Machine-learning estimates, not calculations

baddeleyite-type hafnium oxide, Na interstitial defect complexed with a Nb-on-Hf substitution; surrogate HSE06; pairing energy (positive = bound) for Fermi energy at mid-gap: -0.08 eV
silicon carbide (SiC) in F-43m, Bi interstitial migration, 3C, 2+ charge state; ML-estimated r2SCAN; migration barrier: 3.04 eV
diamond cubic silicon, Mn interstitial defect complexed with a Se substitutional; surrogate HSE06; pairing energy (positive = bound) for Fermi energy at mid-gap: 0.81 eV
cubic scandium oxide, vanadium interstitial defect complexed with a Li-on-Sc substitution; ML-estimated HSE06; pairing energy (positive = bound) for Li<sub>Sc</sub>[-1] + vanadium<sub>i</sub>[+3] ⇌ (Li<sub>Sc</sub>–vanadium<sub>i</sub>)[+2]: 2.13 eV
β-Ga2O3 in C2/m, interstitial Li next to interstitial N; ML-predicted HSE06 (remark: shallow levels aren't counted); E<sub>CBM</sub> - E(+1/+2): 2.19 eV
silicon nitride (Si<sub>3</sub>N<sub>4</sub>) in P6<sub>3</sub>/m, Zn interstitial migration, β-phase, 2+ charge state; ML-predicted r2SCAN; migration barrier: 0.04 eV
zinc-blende Si<sub>0.5</sub>Ge<sub>0.5</sub>, Ca-on-Ge substitution complexed with a B-on-Si substitution, alloy with ordered site occupancy; ML-HSE06 (remark: shallow levels aren't counted); E(0/+1) - E<sub>VBM</sub>: 0.07 eV
yttrium oxide (Y<sub>2</sub>O<sub>3</sub>) in Ia-3, diffusion of the Cl<sub>O</sub>-V<sub>O</sub> complex, bixbyite, 3+ charge state; ML-estimated r2SCAN; migration barrier: 1.8 eV
wurtzite zinc oxide, Zn interstitial complexed with a Ga-on-Zn substitution; surrogate HSE06; pairing energy (positive = bound) for Ga<sub>Zn</sub>[+1] + Zn<sub>i</sub>[+2] + 2 e⁻ ⇌ (Ga<sub>Zn</sub>–Zn<sub>i</sub>)[+1]: -0.55 eV
rock-salt magnesium oxide, Na interstitial defect complexed with a Co interstitial defect; ML-predicted HSE06; pairing energy (positive = bound) for Co<sub>i</sub>[+1] + Na<sub>i</sub>[+1] ⇌ (Co<sub>i</sub>–Na<sub>i</sub>)[+2]: -0.29 eV
α-quartz SiO2 in P3221, Mg on Si's site next to interstitial vanadium (V, which isn't a vacancy); ML-predicted HSE06 (remark: shallow levels aren't counted); E<sub>CBM</sub> - E(-1/0): 3.76 eV
IGZO (InGaZnO<sub>4</sub>) in P2/m, Na-on-Zn substitution complexed with a Mn-on-Ga substitution, alloy with ordered site occupancy; ML-predicted HSE06; pairing energy (positive = bound) for Mn<sub>Ga</sub>[+1] + Na<sub>Zn</sub>[0] ⇌ (Mn<sub>Ga</sub>–Na<sub>Zn</sub>)[+1]: 0.83 eV
wurtzite AlN in P63mc, Be on Al's site next to Te on N's site; estimated HSE06 (remark: shallow levels aren't counted); E(0/+1) - E<sub>VBM</sub>: 1.41 eV
h-BN in P63/mmc, Ca on B's site next to interstitial C; ML-HSE06 (remark: shallow levels aren't counted); E(+1/+2) - E<sub>VBM</sub>: 0.13 eV
zirconia (ZrO<sub>2</sub>) in P2<sub>1</sub>/c, Cr interstitial migration, monoclinic, 2+ charge state; estimated r2SCAN; migration barrier: 2.66 eV
alpha-quartz GeO2 in P3121, As on O's site next to Hf on Ge's site; ML-HSE06 (remark: shallow levels aren't counted); E(+3/+4) - E<sub>VBM</sub>: 0.61 eV
2H-MoS2 in P63/mmc, Mn on Mo's site next to Zn on Mo's site; surrogate HSE06; pairing energy (positive = bound) for Mn<sub>Mo</sub>[0] + Zn<sub>Mo</sub>[-2] ⇌ (Mn<sub>Mo</sub>–Zn<sub>Mo</sub>)[-2]: 0.64 eV
sinoite (disilicon dinitride oxide), Si monovacancy complexed with a Re-on-Si substitution; ML-predicted HSE06 (remark: shallow levels aren't counted); E(-4/-3) - E<sub>VBM</sub>: 5.63 eV
cubic boron arsenide, N-on-As substitution complexed with a N-on-As substitution; estimated HSE06; pairing energy (positive = bound) for Fermi energy at the valence band edge: 0.04 eV
sapphire (alumina), Y-on-Al substitution complexed with a Sn-on-Al substitution; ML-HSE06; pairing energy (positive = bound) for Fermi energy at the valence band edge: -0.29 eV
carbon (C) in Fd-3m, Ge substitutional complexed with a Ba substitutional; ML-predicted HSE06; pairing energy (positive = bound) for Fermi energy at the valence band edge: 1.63 eV
zinc-blende GaAs in F-43m, interstitial As next to interstitial Cl; estimated HSE06 (remark: shallow levels aren't counted); donor ionization energy (0/+1): 0.88 eV
yttrium fluoride (YF<sub>3</sub>) in Pnma, Au interstitial migration, orthorhombic, 2+ charge state; surrogate r2SCAN; migration barrier: 1.62 eV
anatase titanium dioxide in I4<sub>1</sub>/amd, H interstitial defect complexed with a Sb-on-Ti substitution; ML-predicted HSE06; pairing energy (positive = bound) for Sb<sub>Ti</sub>[+1] + H<sub>i</sub>[+1] ⇌ (Sb<sub>Ti</sub>–H<sub>i</sub>)[+2]: -0.1 eV